AuSbSr (210) [F-43m, no. 216] by ML-DFT (r2SCAN) → surface formation energy 0.60 J/m^2
BaPd2Sn2 (201) [P4/nmm, no. 129] by ML-DFT (r2SCAN) → surface formation energy 0.80 J/m^2
strontium digermanide (116) [I4/mmm, no. 139] by ML-DFT (r2SCAN) → surface formation energy 0.48 J/m^2
CNb4O3 (110) [C2, no. 5] by ML-DFT (r2SCAN) → surface formation energy 1.93 J/m^2
InO4Os (100) [I4_1md, no. 109] by ML-DFT (r2SCAN) → surface formation energy 1.11 J/m^2
VSi2 [P6222], (10-11) surface by ML-DFT-PBEsol → surface formation energy 2.30 J/m^2
Co9Ge8Pd10 (30-2) [Cm, no. 8] by ML-DFT (r2SCAN) → surface formation energy 1.36 J/m^2
Ca6Li2Mg3O12Zr (20-5) [C2, no. 5] by ML-r2SCAN+rVV10 → surface formation energy 1.04 J/m^2